ML estimates (not calculations).

LaMg12 (I4/mmm); ML-r²SCAN; bulk modulus 40.1 GPa